ML-r2SCAN+rVV10 with HSE06 band edges gives the hexagonal LaSeF(0001)/rhombohedral BaTiF6(11-20) interface a barrier height for electrons going from BaTiF6 to LaSeF of 1.06 eV.

ML-r2SCAN+rVV10 with HSE06 band edges gives the tetragonal BaWO4(001)/cubic InP(110) interface a barrier height for electrons going from InP to BaWO4 of 1.53 eV.

ML-r2SCAN+rVV10 with HSE06 band edges gives the orthorhombic AlGaN2(010) [wurtzite (10-10)]/cubic GaP(110) interface a barrier height for electrons going from GaP to AlGaN2 of 0.55 eV.

ML-r2SCAN+rVV10 with HSE06 band edges gives F-43m BP(110) on P212121 As2O5(101) a barrier height for electrons going from As2O5 to BP of 0.65 eV.

ML-r2SCAN+rVV10 with HSE06 band edges predicts that the trigonal Ag2BaS2(0001)/cubic ZnS(110) interface has a barrier height for electrons going from ZnS to Ag2BaS2 of -0.79 eV.

ML-r2SCAN+rVV10 with HSE06 band edges gives the orthorhombic Y3TaO7(100)/cubic ZnGa2O4(111) interface a barrier height for electrons going from ZnGa2O4 to Y3TaO7 of 0.78 eV.

ML-r2SCAN+rVV10 with HSE06 band edges gives the t-HfO2(001)/orthorhombic FeSe2(101) interface a barrier height for electrons going from FeSe2 to HfO2 of 1.17 eV.

ML-r2SCAN+rVV10 with HSE06 band edges predicts that the rhombohedral RbErO2(10-11)/tetragonal AlInP2(100) [zincblende (110)] interface (remark: 4f levels left out) has a barrier height for electrons going from AlInP2 to RbErO2 of 1.27 eV.

ML-r2SCAN+rVV10 with HSE06 band edges gives the tetragonal InGaP2(100) [zincblende (110)]/cubic BaTe(100) interface, coincidence cell 2 a barrier height for electrons going from BaTe to InGaP2 of -0.01 eV.

ML-r2SCAN+rVV10 with HSE06 band edges gives P63mc ZnO(10-10) on I-42d ZnGeP2(100) a barrier height for electrons going from ZnGeP2 to ZnO of -1.16 eV.

ML-r2SCAN+rVV10 with HSE06 band edges gives the rhombohedral Ba2NF(0001)/rhombohedral GeSb2Te4(0001) interface a barrier height for electrons going from GeSb2Te4 to Ba2NF of 1.63 eV.

ML-r2SCAN+rVV10 with HSE06 band edges predicts that the cubic NaCl(100)/rhombohedral SrCN2(01-12) interface, coincidence cell 2 has a barrier height for electrons going from SrCN2 to NaCl of 0.12 eV.

ML-r2SCAN+rVV10 with HSE06 band edges gives the M'-type GdTaO4(010)/rhombohedral LiNbO3(11-20) interface (remark: 4f levels left out) a barrier height for electrons going from LiNbO3 to GdTaO4 of 0.70 eV.

ML-r2SCAN+rVV10 with HSE06 band edges predicts that the monoclinic Gd3BiO3(100)/cubic Cs2O(111) interface (remark: 4f levels left out) has a barrier height for electrons going from Cs2O to Gd3BiO3 of 0.10 eV.

ML-r2SCAN+rVV10 with HSE06 band edges predicts that Pnma LaInO3(110) on Pnnm FeP2(001) has a barrier height for electrons going from FeP2 to LaInO3 of 0.58 eV.

ML-r2SCAN+rVV10 with HSE06 band edges predicts that the cubic FeSi(110)/cubic Ge(110) interface has a barrier height for electrons going from Ge to FeSi of 0.24 eV.

ML-r2SCAN+rVV10 with HSE06 band edges gives the hexagonal AlN(10-10)/high-temperature BaGeO3(001) interface a barrier height for electrons going from BaGeO3 to AlN of 2.24 eV.

ML-r2SCAN+rVV10 with HSE06 band edges predicts that the cubic NaBr(100)/cubic NaBr(110) interface, coincidence cell 2 has a barrier height for electrons going from the substrate to the film of -0.06 eV.

ML-r2SCAN+rVV10 with HSE06 band edges predicts that Fm-3m TmN(100) on Cmcm Ca3VN3(100), fit 2 (remark: 4f levels left out) has a barrier height for electrons going from Ca3VN3 to TmN of -1.17 eV.

ML-r2SCAN+rVV10 with HSE06 band edges gives the zinc-blende BN(110)/scheelite-type CaZnF4(001) interface a barrier height for electrons going from CaZnF4 to BN of 1.49 eV.

ML-r2SCAN+rVV10 with HSE06 band edges gives the cubic Mg2Sn(111)/skutterudite IrAs3(100) interface a barrier height for electrons going from IrAs3 to Mg2Sn of -0.97 eV.

ML-r2SCAN+rVV10 with HSE06 band edges gives the trigonal Se(10-10)/trigonal GaPO4(0001) interface a barrier height for electrons going from GaPO4 to Se of -2.45 eV.

ML-r2SCAN+rVV10 with HSE06 band edges predicts that the cubic InP(111)A/cubic In2O3(100) interface has a barrier height for electrons going from In2O3 to InP of 0.92 eV.

ML-r2SCAN+rVV10 with HSE06 band edges predicts that Fm-3m BaTe(100) on P42/mnm TiO2(110) has a barrier height for electrons going from TiO2 to BaTe of 1.33 eV.

ML-r2SCAN+rVV10 with HSE06 band edges gives the cubic KCl(100)/orthorhombic Gd3NbO7(100) interface (remark: 4f levels left out) a barrier height for electrons going from Gd3NbO7 to KCl of 1.20 eV.

ML-r2SCAN+rVV10 with HSE06 band edges predicts that the monoclinic GeS2(001)/cubic Si(111) interface, coincidence cell 2 has a barrier height for electrons going from Si to GeS2 of 1.07 eV.

ML-r2SCAN+rVV10 with HSE06 band edges predicts that I-42d CdGeAs2(100) on P63mc PbI2(0001) [4H polytype], fit 2 has a barrier height for electrons going from PbI2 to CdGeAs2 of 0.14 eV.

ML-r2SCAN+rVV10 with HSE06 band edges gives the rhombohedral Ga2O3(0001)/rhombohedral MoS2(0001) interface a barrier height for electrons going from MoS2 to Ga2O3 of 1.85 eV.

ML-r2SCAN+rVV10 with HSE06 band edges gives the rhombohedral LaCuO2(01-12)/orthorhombic BaZnOS(110) interface a barrier height for electrons going from BaZnOS to LaCuO2 of -0.08 eV.

ML-r2SCAN+rVV10 with HSE06 band edges gives the cubic HfO2(110)/monoclinic Ba2TiO4(10-1) interface a barrier height for electrons going from Ba2TiO4 to HfO2 of 0.06 eV.

ML-r2SCAN+rVV10 with HSE06 band edges predicts that the cubic CdTe(110)/tetragonal SrMoO4(112) interface has a barrier height for electrons going from SrMoO4 to CdTe of -0.81 eV.

ML-r2SCAN+rVV10 with HSE06 band edges predicts that the tetragonal SrAu2O4(110)/tetragonal SnO2(101) interface has a barrier height for electrons going from SnO2 to SrAu2O4 of 1.02 eV.